Within ML-r2SCAN+rVV10, the ZrCl2 (0001)/AlSb (110) interface (remark: this method failed a lab check) is found to have an ideal work of separation of 0.15 J/m2.
I4/mmm NbGa3(112) on Fm-3m HgPo(110) was studied in ML-r2SCAN+rVV10 (remark: this method failed a lab check), where its ideal work of separation equals 1.56 J/m2.
Within ML-r2SCAN+rVV10, the ZnO (10-10)/Pr (0001) interface (remark: this method failed a lab check) is found to have an ideal work of separation of 2.79 J/m2.
Within ML-r2SCAN+rVV10, the YB2 (11-20)/SiC2N4 (111) interface, coincidence cell 3 (remark: this method failed a lab check) is found to have an ideal work of separation of 1.86 J/m2.
P-3m1 Sb2Te(0001) on Pm-3m BaZrO3(100) was studied in ML-r2SCAN+rVV10 (remark: this method failed a lab check), where its ideal work of separation equals 0.40 J/m2.
Within ML-r2SCAN+rVV10, the TiRu (110)/Si (111) interface, coincidence cell 3 (remark: this method failed a lab check) is found to have an ideal work of separation of 3.69 J/m2.
the Sc3InN (110)/BaSb2O6 (10-12) interface was studied in ML-r2SCAN+rVV10 (remark: this method failed a lab check), where its ideal work of separation equals 4.01 J/m2.
Within ML-r2SCAN+rVV10, Pm-3m ScPt(111) on P21/m PbTi3O7(001) (remark: this method failed a lab check) is found to have an ideal work of separation of 2.37 J/m2.
the Ir (111)/Mg4V2O9 (0001) [P-3c1] interface was studied in ML-r2SCAN+rVV10 (remark: this method failed a lab check), where its ideal work of separation equals 1.01 J/m2.
Within ML-r2SCAN+rVV10, the K2O (111)/TiN (100) interface (remark: this method failed a lab check) is found to have an ideal work of separation of 0.34 J/m2.
Within ML-r2SCAN+rVV10, the TiGe2 (010)/AlN (10-10) interface (remark: this method failed a lab check) is found to have an ideal work of separation of 1.78 J/m2.
the YMg (111)/TaB2 (0001) interface, coincidence cell 4 was studied in ML-r2SCAN+rVV10 (remark: this method failed a lab check), where its ideal work of separation equals 4.18 J/m2.
the NaI (110)/MgI2 (0001) interface was studied in ML-r2SCAN+rVV10 (remark: this method failed a lab check), where its ideal work of separation equals 0.17 J/m2.
Within ML-r2SCAN+rVV10, Im-3m Li(110) on I-4 Ni3P(100) (remark: this method failed a lab check) is found to have an ideal work of separation of 2.42 J/m2.
Within ML-r2SCAN+rVV10, the Hf (0001)/K2Te (110) interface, coincidence cell 2 (remark: this method failed a lab check) is found to have an ideal work of separation of 0.96 J/m2.
the Na2PtO2 (011)/GaP (110) interface was studied in ML-r2SCAN+rVV10 (remark: this method failed a lab check), where its ideal work of separation equals 0.40 J/m2.